Estimates, from a fitted model

# ML-estimated volume per atom [Å³]; ML-estimated formation enthalpy [eV/atom]; ML-estimated linear thermal expansion coefficient [10⁻⁶ K⁻¹]; ML-estimated volume modulus [GPa]
ZrMo2S8Br14O2, 29.0 -0.71 28 10.7
P3NiGe, 16.06 -0.28 10 105
AgW2Ge3, 16.47 0.03 9 154
LaAl3SnF14, 13.31 -3.68 11 57
SrH3Pt (Pm-3m, cubic), 11.77 -0.58 18 70
CsBi(WO4)2 (C2/c, monoclinic), 15.00 -2.06 11 73
Na2SrHf2W6O24, 13.17 -2.61 7.9 104
Rb3Cd20In14, 25.5 -0.10 28 38.1
ErPt, 20.9 -1.20 12 123
MgGa2SiAs4 (I-42m, tetragonal), 22.9 -0.40 5.7 72
CsPrZnS3, 28.1 -1.77 20 29.9
K2LiVS4, 25.3 -1.27 29 20.4
P2Te3S8, 26.1 -0.15 21 16.3
Na2S3Sn, 24.8 -1.01 22 24.7
NaSmMn2CdSe7, 24.4 -0.99 13 46.9
La3TlWO9, 14.30 -2.91 10 121
Ce6VC4N2OCl2, 17.61 -1.58 11 95
DyGa3B4O12, 9.54 -2.71 6.8 179
HgI8O, 41.7 -0.18 34 10.0
K3YbSe3O12, 16.52 -1.70 22 33.0
AlAu, 16.86 -0.41 15 124
MgH7C5N2BrO4, 11.59 -0.69 23 16.2
TmBIr3, 14.37 -0.69 7.5 240
CdH2TeO4, 12.48 -1.17 17 37.5